To the reader: each result here is what a machine-learned model estimates the named functional would give, not a calculation or measurement. Some random noise has been added.

The ML-predicted r2SCAN relaxed work of separation (impurity left on the energetically preferred surface) for Ag(001) in contact with fluorite-type BaF2(111) across an interface containing an amount of Zr equivalent to 0.17 ML (remark: not checked against measurements) is 0.8 J/m2.
[ML-predicted r2SCAN] The work of separation (relaxed, with the impurity staying on whichever surface gives the lower energy) for an overlayer of Os(0001) on MoN(10-10) (δ-MoN structure) with Zr at a coverage of 0.55 ML at the buried interface (remark: not checked against measurements) is 3.1 J/m².
For Zn(0001)/CrB-type NbB(111) with Al at an areal density of 13.4 nm^-2 between film and substrate (remark: this method has passed no lab check, and failed one on pairs that react), ML-predicted r2SCAN+rVV10 gives the relaxed separation energy per unit area as 1.5 J/m².
The ML-predicted r2SCAN separation energy per unit area (after relaxation, impurity kept on the side that minimizes the energy) for Ti-ended 211 MAX-type Ti2GaC(0001) coated with Sn(100), with F at 10.3 atoms per nm² at the boundary (remark: not checked against measurements) is about 0.17 J/m2.
Next is a layer of Cr(110) on a substrate of baddeleyite-type HfO2(111) with an amount of H equivalent to 3/4 ML sandwiched between them (remark: not checked against measurements), where ML-predicted r2SCAN puts the relaxed work of separation at 0.7 J/m².
Density functional theory with ML-predicted r2SCAN+rVV10 puts the relaxed work of separation (impurity left on the energetically preferred surface) for the In(101)/polar orthorhombic hafnia-type ZrO2(210) interface after the addition of 1.25 ML of S (remark: this method failed a lab check: a work of adhesion's change between two substrates) at 0.6 J/m².
Note on the Ru(0001)/GeO2(0001) (quartz structure) interface with O at 9.5 atoms per nm² (remark: this method failed a lab check: a work of adhesion's change between two substrates): work of adhesion (energy per area to part the interface into relaxed surfaces, leaving the impurity where the energy is lower) with ML-predicted r2SCAN+rVV10 is 0.6 J/m².
At the ML-predicted r2SCAN level, the work of separation for Ru(0001) on rock salt-type TaN(001) with 7.3 atoms of Zr per square nanometre where the two meet (remark: not checked against measurements) is 2.08 J/m2.
Our ML-predicted r2SCAN+rVV10 estimate of the relaxed adhesion energy (work per area to split the interface, minimized over which surface keeps the impurity) for Au(111) on AlF3(01-12) (rhombohedral trifluoride structure) with Cl at 9.0 atoms per nm² between them (remark: this method failed a lab check: a work of adhesion's change between two substrates) is 0.4 J/m2.
Method: ML-predicted r2SCAN+rVV10; property: relaxed interfacial work of separation; structure: a layer of Ag(111) on a substrate of LaScO3(001) (orthorhombic perovskite structure) with N at 5.7 atoms per nm² sandwiched between them (remark: this method failed a lab check: a work of adhesion's change between two substrates); value: 0.8 J/m².
Evaluating the interfacial work of separation for a layer of Au(111) on a substrate of Ta2Si(112) (CuAl2 structure) with 8.0 H atoms per square nanometre sandwiched between them (remark: this method has passed no lab check, and failed one on pairs that react) with ML-predicted r2SCAN+rVV10 gives 2.0 J/m².
System: a layer of Ca(111) on a substrate of aluminium diboride-type ScB2(10-11) with an amount of Mg equivalent to 1.00 ML sandwiched between them (remark: not checked against measurements); functional: ML-predicted r2SCAN; relaxed work of separation (cost per unit area of detaching the film, with the impurity on the more favourable face): about 1.1 J/m2.
Going by ML-predicted r2SCAN+rVV10, the relaxed work of adhesion for Pd(111) bonded to Si2N2O(110) (sinoite structure) with 1.2e15 Ti atoms per square centimetre in between (remark: this method failed its lab check) should be about 3.0 J/m2.
For FeSi-type CoSi(110) coated with Au(001), with an amount of F equivalent to 1.10 ML at the boundary (remark: this method has passed no lab check, and failed one on pairs that react), we find the ML-predicted r2SCAN+rVV10 work of separation (relaxed separated slabs minus the joined interface, per unit area, with the impurity on its preferred side) to be about 0.37 J/m².
